ML-r2SCAN+rVV10 shifted to the HSE06 gap predicts that trigonal cesium silver plutonium chloride (Cs$_{3}$Ag$_{2}$PuCl$_{9}$) (P$\bar{3}$m1) has a refractive index at 589 nm (along c) of 1.71.

ML-r2SCAN+rVV10 shifted to the HSE06 gap gives trigonal sodium silver cerium bromide (NaAgCeBr$_{6}$) (P$\bar{3}$1c) a refractive index at 589 nm (along c) of 2.46.

ML-r2SCAN shifted to the HSE06 gap gives rhombohedral rubidium sodium magnesium arsenide (RbNa$_{7}$Mg$_{32}$As$_{24}$) (R$\bar{3}$m) a refractive index at 589 nm (along c) of 3.24.

ML-r2SCAN+rVV10 shifted to the HSE06 gap gives orthorhombic C$_{3}$H$_{10}$N$_{2}$TeCa (Pbcm) a refractive index at 589 nm (along c) of 1.86.

ML-r2SCAN shifted to the HSE06 gap predicts that orthorhombic ZnAu$_{2}$(TeO$_{4}$)$_{4}$ (Fdd2) has a refractive index at 589 nm (along c) of 2.17.

ML-r2SCAN+U shifted to the HSE06 gap predicts that orthorhombic vanadium oxide (V$_{2}$O$_{5}$) (Pnma) has a refractive index at 589 nm (along c) of 2.27.

ML-r2SCAN+rVV10 shifted to the HSE06 gap predicts that K2Zr(LaO3)2 (R-3m) has a refractive index at 589 nm (along c) of 1.80.

ML-r2SCAN shifted to the HSE06 gap predicts that orthorhombic PbScS(BS$_{3}$) (Pnma) has a refractive index at 589 nm (along c) of 2.88.

ML-r2SCAN shifted to the HSE06 gap gives tetragonal CaBe$_{2}$Al$_{3}$CdF$_{17}$ (I$\bar{4}$) a refractive index at 589 nm (along c) of 1.38.

ML-r2SCAN shifted to the HSE06 gap gives orthorhombic rubidium lithium sulfide (RbLiS) (Pmn2$_{1}$) a refractive index at 589 nm (along c) of 1.95.

ML-r2SCAN+U shifted to the HSE06 gap predicts that monoclinic V$_{6}$W$_{2}$O$_{11}$F$_{10}$ (P2/c) has a refractive index at 589 nm (along c) of 2.28.

ML-r2SCAN+rVV10 shifted to the HSE06 gap gives monoclinic Y$_{2}$At$_{3}$ (C2/m) a refractive index at 589 nm (along c) of 2.99.

ML-r2SCAN+rVV10 shifted to the HSE06 gap predicts that triclinic Mg$_{10}$Tl$_{6}$ZnSiTe$_{12}$Se$_{4}$ (P$\bar{1}$) has a refractive index at 589 nm (along c) of 3.07.

ML-r2SCAN shifted to the HSE06 gap predicts that triclinic KRbLi$_{2}$Tc$_{2}$F$_{12}$ (P$\bar{1}$) has a refractive index at 589 nm (along c) of 1.52.

ML-r2SCAN+rVV10 shifted to the HSE06 gap gives orthorhombic barium lanthanum gold telluride (BaLaAuTe$_{3}$) (Pnma) a refractive index at 589 nm (along c) of 3.50.

ML-r2SCAN shifted to the HSE06 gap gives FeF3 (I-4) a refractive index at 589 nm (along c) of 1.56.

ML-r2SCAN+rVV10 shifted to the HSE06 gap gives tetragonal C$_{24}$H$_{20}$AuCl$_{4}$P (I$\bar{4}$) a refractive index at 589 nm (along c) of 1.91.

ML-r2SCAN shifted to the HSE06 gap+SOC predicts that orthorhombic barium bismuth yttrium oxide (Ba$_{2}$BiYO$_{5}$) (Cmc2$_{1}$) has a refractive index at 589 nm (along c) of 2.22.

ML-r2SCAN+rVV10 shifted to the HSE06 gap predicts that orthorhombic francium potassium cadmium phosphide (FrK$_{8}$Cd$_{3}$P$_{5}$) (Fddd) has a refractive index at 589 nm (along c) of 3.19.

ML-r2SCAN+rVV10 shifted to the HSE06 gap gives monoclinic K$_{2}$TlBSe$_{3}$ (P2$_{1}$/m) a refractive index at 589 nm (along c) of 2.38.

ML-r2SCAN shifted to the HSE06 gap predicts that Mg3AlN3 (Cmcm) has a refractive index at 589 nm (along c) of 2.37.

ML-r2SCAN shifted to the HSE06 gap gives triclinic Mg$_{3}$MnIn$_{2}$Ga$_{2}$Se$_{10}$ (P$\bar{1}$) a refractive index at 589 nm (along c) of 2.61.

ML-r2SCAN+U shifted to the HSE06 gap gives triclinic TbFeNiPbO$_{6}$ (P$\bar{1}$) a refractive index at 589 nm (along c) of 2.43.

ML-r2SCAN+U shifted to the HSE06 gap gives rhombohedral Ba$_{2}$NiSeO$_{6}$ (R$\bar{3}$m) a refractive index at 589 nm (along c) of 2.07.